Predictions of a model fitted to DFT for real and hypothetical materials (not simulated directly).

According to ML-r2SCAN+rVV10, Sr$_{9}$Ca$_{3}$Te$_{4}$O$_{8}$ [P-1] (300 K) has an isotopically pure κ$_{ph}$ of 2.5 W m⁻¹ K⁻¹.
According to ML-r2SCAN+U, NiSn(PO$_{4}$)$_{2}$ [P2$_{1}$/m] (300 K) has an isotopically pure κ$_{ph}$ of 8 W m⁻¹ K⁻¹.
At the ML-r²SCAN level, SmNaO$_{2}$ [R-3m] shows a direction-averaged phonon thermal conductivity of the isotopically pure crystal at room temperature from the Boltzmann transport equation with r2SCAN of 6 W m⁻¹ K⁻¹.
According to ML-r2SCAN+rVV10, K$_{2}$Ag$_{2}$NpSe$_{4}$ [Ama2] (300 K) has an isotopically pure κ$_{ph}$ of 0.8 W m⁻¹ K⁻¹.